Zn2FeO3 (space group Cm) was studied in ML-r2SCAN+U, where its Debye temperature equals 390 K.
Within ML-r2SCAN+rVV10, C17H14CoAs2Se4 (space group P-1, #2) is found to have a Debye temperature of 232 K.
Within ML-r2SCAN, CuNbV2 (space group P4/mmm, #123) is found to have a Debye temperature of 357 K.
TaAl4Cr4Co5Mo4 (space group P4/mmm, #123) was studied in ML-r2SCAN, where its Debye temperature equals 531 K.
Ba2NiIrZn4 (space group Amm2, #38) was studied in ML-r2SCAN, where its Debye temperature equals 205 K.
plutonium dioxide (space group Pa-3, #205) was studied in ML-r2SCAN, where its Debye temperature equals 357 K.
ScFeAl3 (space group I4mm, #107) was studied in ML-r2SCAN, where its Debye temperature equals 477 K.
Within ML-r2SCAN, Y2Co3RuP4 (space group P-4m2, #115) is found to have a Debye temperature of 521 K.
SrCoNi2 (space group Cmcm, #63) was studied in ML-r2SCAN, where its Debye temperature equals 289 K.
Hf3Ge2Tc (space group Fd-3m, #227) was studied in ML-r2SCAN, where its Debye temperature equals 308 K.
HfTi5Pt4 (space group P4/mmm) was studied in ML-r2SCAN, where its Debye temperature equals 325 K.
Ta4GaSi (space group P4/nbm, #125) was studied in ML-r2SCAN, where its Debye temperature equals 397 K.
Within ML-r2SCAN+U, Zn4Ta2O9 (space group P-3c1, #165) is found to have a Debye temperature of 408 K.
Within ML-r2SCAN+rVV10, Zn3CaS4 (space group Cmmm, #65) is found to have a Debye temperature of 368 K.
In4Sn3 (space group P21/m, #11) was studied in ML-r2SCAN, where its Debye temperature equals 140 K.
Within ML-r2SCAN+rVV10, Si8H11NO7 (space group P-1, #2) is found to have a Debye temperature of 314 K.